Surrogate-model predictions

| Crystal | Functional | Remark | Work of separation [J/m²] |
|---|---|---|---|
| P63/mmc Tm(10-11) on P-3m1 Er2O2Se(0001) | surrogate r2SCAN+rVV10 | this method failed a lab check: work of separation | 2.53 |